Learned estimates of DFT results for real and hypothetical materials:

| formula | symmetry | system | method | remark | result |
|---|---|---|---|---|---|
| carbon | P6$_{3}$/mmc | Y as a dilute alloying solute | ML-r²SCAN+rVV10 | - | heat of solution from its element 6.16 eV |
| GaSn$_{2}$BiAs$_{2}$O$_{12}$ | Cc | - | ML-r2SCAN meta-GGA | - | bulk modulus 181 GPa |
| Na$_{3}$MgFe$_{2}$(PO$_{4}$)$_{3}$ | C2/m | - | ML-HSE06, on the structure from r²SCAN+U | - | electronic permittivity 2.72 |
| Cd$_{3}$Ti on an a-Al$_{2}$O$_{3}$ substrate | - | - | ML-r2SCAN meta-GGA | a learned potential made the glass | unrelaxed work of separation 0.98 J/m² |
| Lu$_{4}$VS$_{2}$ | Cmc2$_{1}$ | - | ML-r2SCAN meta-GGA | - | shear modulus 43.5 GPa |
| K$_{4}$ZnPdS$_{4}$ | Pccm | - | ML-r2SCAN meta-GGA | - | formation energy -1.14 eV per atom |
| GeAs$_{2}$S$_{5}$(001) surface | P$\bar{1}$ | - | ML-r²SCAN+rVV10 | - | ionization energy 6.17 eV |
| Mg$_{3}$Hf$_{2}$N$_{4}$ | R$\bar{3}$m | - | ML-GGA-PBEsol | - | bulk modulus 133 GPa |
| TiNiZn$_{2}$ | I4/mmm | - | ML-GGA-PBEsol | - | shear modulus 50 GPa |
| chromium aluminum carbide (0001)/ferroelectric orthorhombic zirconia(110) interface, fit 3 | - | - | ML-r²SCAN+rVV10 | this method failed a lab check | work of separation 2.24 J/m² |
| Zr6InHgAu2 | P-3 | - | ML-r2SCAN meta-GGA | - | formation energy -0.37 eV per atom |
| TaIr4Zn3 | I4/mmm | - | ML-GGA-PBEsol | - | estimated band gap 0.00 eV |
| KGa4AsS4 | P21 | interstitial S | ML-HSE06 hybrid DFT | further charges may be stable | transition level above valence band (+1/0) 0.50 eV |
| Sc$_{4}$Pd$_{2}$Pt(0001) surface | R$\bar{3}$m | - | an ML model of the study of adsorption in HSE06 (starting from r²SCAN+rVV10's structures) | - | adsorption energy of S by HSE06 -2.86 eV |
| amorphous Ta–Si–Mg–Al–O–N (13.8 at.% Ta, 10.8 at.% Si, 6.3 at.% Mg, 6.3 at.% Al, 43.9 at.% O and 18.8 at.% N) | - | - | ML-r2SCAN meta-GGA | a learned potential made the glass | static dielectric constant 12.6 |
| Pd2B on 3C-SiC(110) | - | - | ML-r2SCAN meta-GGA | - | interface energy 1.68 J/m² |
| NiAl(110) on SnO2-ended BaSnO3(001) (cubic perovskite structure) | - | - | ML-r²SCAN+rVV10 with HSE06 band edges | - | electron barrier -0.31 eV |
| Hf$_{2}$Ni contact to zinc selenide (001) | - | - | ML-r²SCAN with HSE06 band edges | this method failed a lab check | electron barrier 1.02 eV |
| calcium bismuth tantalate | I4/mmm | F$_{O}$ center | ML-r²SCAN with HSE06 band edges | further charges may be stable | transition level above valence band (+1/0) 3.59 eV |
| Al$_{2}$SnO$_{4}$ | Ama2 | B$_{i}$ center | an ML model of the study of a defect (r²SCAN, against HSE06's band edges) | further charges may be stable | defect's formation energy in mid-gap, under the growth that favours it 4.54 eV |
| MgGe2Se5 | Pnma | - | ML-r²SCAN+rVV10 | - | estimated band gap 1.25 eV |
| I4/mmm TiAl3(101) on I41/amd TiO2(112) | - | - | ML-r²SCAN+rVV10 with HSE06 band edges | this method failed a lab check | electron barrier 0.21 eV |
| Lu$_{4}$Ti$_{4}$FeGe$_{4}$Os$_{3}$ | P31m | - | ML-HSE06 hybrid DFT | - | estimated band gap 0.31 eV |
| Ta(110) on Si2N2O(010) (sinoite structure) | - | - | ML-r²SCAN+rVV10 with HSE06 band edges | - | electron barrier 3.69 eV |
| Co | R-3m | dilute Zr solute | ML-r²SCAN+rVV10 | - | heat of solution from its element 0.33 eV |
| MgTiSb2F12 | P3 | - | ML-r²SCAN+rVV10 | - | hole mass 4.1 m_e |
| Cu$_{3}$AlTe$_{4}$(213) surface | I$\bar{4}$2m | - | ML-r²SCAN+rVV10 | - | surface energy 0.59 J/m² |
| ruthenium diboride (110)/strontium tungstate (001) | - | - | ML-r²SCAN+rVV10 with HSE06 band edges | this method failed a lab check | electron barrier 1.47 eV |
| Ca$_{3}$NiPd$_{2}$ | Pnma | - | ML-r2SCAN meta-GGA | - | plasma frequency 2.40 eV |
| Ca$_{3}$Al$_{2}$As$_{4}$(021) surface | Pnnm | from the bulk band edges | ML-HSE06 hybrid DFT | - | ionization energy 3.99 eV |
| Mg$_{3}$BeCd$_{12}$S$_{16}$ | Cc | temperature: 300 | ML-r2SCAN meta-GGA | - | mean lattice thermal conductivity with one isotope of each element at 300 K by the Boltzmann equation in r2SCAN 4.7 W/(m K) |
| Pt-terminated PtCoO$_{2}$(0001) with a niobium(110) overlayer | - | - | ML-r²SCAN+rVV10 | this method failed a lab check | work of separation 6.45 J/m² |